Rough figures, taken from calculations and perturbed at random

When the S_O-Cu_i pair in m-HfO2 is calculated with approximate HSE06 (remark: a level of S_O–Cu_i may be missing), the ε(+2/+1) referenced to the valence band edge is 2.28 eV. We ran approximate HSE06 on chlorine in place of one carbon atom paired with scandium substituting for silicon in 4H-SiC (P63mc) and found that its complex binding energy with E_F at the valence band's top is 1.54 eV. We ran approximate r2SCAN on interstitial Ge in charge state 0 in bulk hexagonal BN (unpaired electrons: 2) and found that its migration enthalpy (within the (0 0 1) plane) is 0.31 eV. We ran approximate HSE06 on the first-neighbour pair formed by the Ga_Al substitutional defect and Hf on the Al sublattice in alpha-Al2O3 (R-3c) and found that its pair binding energy at total charge +1 is 0.2 eV.